Estimates for ideal, clean interfaces

Calculations on orthorhombic RbO(011) with a tetragonal ZrAl$_3$(101) overlayer with ML-predicted r2SCAN+rVV10 (remark: this method failed a lab check: work of separation) yield an ideal work of separation (W$_{sep}$) of 0.4 J/m2. Calculations on Pm-3m Ti3AlN(110) on P63/mcm Ti5Si3(10-10) with ML-predicted r2SCAN+rVV10 yield an ideal work of separation (W$_{sep}$) of 4.5 J/m2. With ML-predicted r2SCAN+rVV10, we obtain for F-43m BP(110) on P31c Si3N4(10-10) an ideal work of separation (W$_{sep}$) of 3.2 J/m2. Calculations on cubic YNiBi(100) with a tetragonal Hf$_2$Si(001) overlayer with ML-predicted r2SCAN+rVV10 (remark: this method failed a lab check: work of separation) yield an ideal work of separation (W$_{sep}$) of 2.9 J/m2. Calculations on orthorhombic BaZnOS(011) with a hexagonal Sc$_5$Ge$_3$(0001) overlayer with ML-predicted r2SCAN+rVV10 (remark: this method failed a lab check: work of separation) yield an ideal work of separation (W$_{sep}$) of 1.9 J/m2. With ML-predicted r2SCAN+rVV10, we obtain for CoAl(110) on InTaO4(−111) (wolframite structure) (remark: this method failed a lab check: a work of adhesion's change between two substrates) a separation work of 1.5 J/m2. Calculations on cubic Cu$_{15}$Si$_4$(100) with a tetragonal Ta$_4$N$_5$(001) overlayer with ML-predicted r2SCAN+rVV10 yield an ideal work of separation (W$_{sep}$) of 2.1 J/m2. Calculations on cubic CoGa(110) with an orthorhombic Zr$_3$AlN(021) overlayer with ML-predicted r2SCAN+rVV10 yield an ideal work of separation (W$_{sep}$) of 3.6 J/m2. With ML-predicted r2SCAN+rVV10, we obtain for TiO$_2$(110) (P4$_2$/mnm) with a cubic YNiSb(110) overlayer an ideal work of separation (W$_{sep}$) of 1.6 J/m2. With ML-predicted r2SCAN+rVV10, we obtain for cubic ScSe(100) with a tetragonal Cr$_5$B$_3$(101) overlayer an ideal work of separation (W$_{sep}$) of 2.5 J/m2. With ML-predicted r2SCAN+rVV10, we obtain for cubic Ta(110) with an orthorhombic Hf$_3$AlN(021) overlayer an ideal work of separation (W$_{sep}$) of 4.4 J/m2. With ML-predicted r2SCAN+rVV10, we obtain for I41/amd WB(001) on Pm-3m Ti3AlC(100) an ideal work of separation (W$_{sep}$) of 4.1 J/m2.